Surrogate-model predictions

| Compound | Space group | System | Theory | Remark | Result |
|---|---|---|---|---|---|
| zinc-blende GaAs | - | Br_As + V_As complex in the -2 charge state | ML-r2SCAN | - | migration energy 2.64 eV |
| α-quartz SiO2 | P3221 | zirconium in place of one silicon atom beside lithium on the silicon site | surrogate HSE06 | shallow levels aren't counted | -2/-3 level below the conduction band minimum 3.27 eV |
| zinc-blende AlAs | - | Al-site Re with an adjacent Al vacancy in charge state -3 | ML-predicted r2SCAN | - | migration barrier 2.27 eV |
| BN | P63/mmc | diffusing Cr interstitials in charge state +2, hexagonal | surrogate r2SCAN | - | activation energy for migration 0.45 eV |
| Al2O3 | C2/m | vacancy-mediated P diffusion, θ-phase, on O's site, paired with a vacancy of O, charge +1 | ML-estimated HSE06 | - | migration barrier 2.82 eV |
| CdTe | F-43m | interstitial Ta atom [+2], zinc-blende | ML-r2SCAN | - | diffusion barrier 1.18 eV |
| B4 ZnO | - | Ge-on-Zn substitution next to a single Be atom replacing Zn | estimated HSE06 | - | binding energy of the +1 complex 0.11 eV |
| beta-Si3N4 | P63/m | nearest-neighbour pair of the Al-on-Si substitution and one K atom in an interstitial position | ML-predicted HSE06 | - | binding energy (positive if they attract) (Al_Si(-1) + K_i(-1) → Al_Si–K_i(-2)) -0.17 eV |
| monoclinic HfO2 | P21/c | Be_Hf-Ca_Hf complex | ML-HSE06 | - | binding energy (positive if they attract) (Be_Hf(+1) + Ca_Hf(0) → Be_Hf–Ca_Hf(+1)) 1.53 eV |
| wurtzite AlN | P63mc | Mn in place of one Al atom next to an extra, interstitial Li atom | surrogate HSE06 | - | energy gain upon Mn_Al(+1) + Li_i(+1) → Mn_Al–Li_i(+2) -0.36 eV |
| 4H-SiC | - | substitutional O on the Si site in the first coordination shell of Ge occupying one Si site | ML-predicted HSE06 | shallow levels aren't counted | energy of the +2/+1 transition above the valence band top 0.62 eV |
| CaF2 | Fm-3m | Li interstitial directly beside the Sc-on-Ca substitution | surrogate HSE06 | - | reaction energy gain for Sc_Ca(0) + Li_i(+1) → Sc_Ca–Li_i(+1) 0.37 eV |
| monoclinic Ga2O3 | - | extra, interstitial Ga atom beside an As atom occupying a Ga site | surrogate HSE06 | shallow levels aren't counted | +3/+1 thermodynamic level (from VBM) 3.51 eV |
| sinoite (Si2N2O) | - | boron on the silicon site paired with a Na_Si substitution | ML-estimated HSE06 | - | binding energy of the complex formed via B_Si(0) + Na_Si(0) → B_Si–Na_Si(0) 1.8 eV |
| cubic ZnTe | - | Sn substituting for Zn next to Fe at a site normally held by Zn | ML-predicted HSE06 | - | binding energy of the +2 complex 0.11 eV |
| InP | - | Ge(i), q = +1, zinc-blende | ML-HSE06 | - | migration barrier 0.98 eV |
| Si | - | complex formed by a H interstitial and a vanadium interstitial | ML-DFT-HSE06 | - | complex binding energy (energy released on pairing) for neutral defects 2.19 eV |
| zinc-blende SiGe | - | Sb substituting for Si beside an Ag atom occupying a Ge site, an ordered alloy | ML-estimated HSE06 | - | charge-neutral pair binding energy 1.38 eV |
| alpha-quartz GeO2 | P3121 | hafnium on the germanium site paired with sodium replacing a germanium atom | estimated HSE06 | shallow levels aren't counted | transition level for -1/-2 relative to the VBM 3.19 eV |
| rhombohedral LaAlO3 | - | substitutional potassium on the aluminum sublattice beside a cadmium atom occupying a lanthanum site | ML-predicted HSE06 | shallow levels aren't counted | +1/0 thermodynamic level below the CBM 4.74 eV |
| Y3Al5O12 | - | vacancy-mediated S_O (V_O partner), q = +2, garnet | ML-predicted r2SCAN | - | diffusion barrier 1.9 eV |
| In2O3 | Ia-3 | interstitially diffusing P carrying total charge +1, bixbyite | ML-predicted HSE06 | - | migration energy 1.68 eV |
| zircon-type ZrSiO4 | - | magnesium in place of one silicon atom beside substitutional aluminum on the silicon sublattice | ML-HSE06 | - | equilibrium binding energy at the valence band's top 0.63 eV |
| hexagonal GaN | - | complex of Ge occupying one Ga site and substitutional Te on the N site at nearest-neighbour separation | ML-estimated HSE06 | - | binding energy for Ge_Ga(+1) + Te_N(+1) → Ge_Ga–Te_N(+2) -0.57 eV |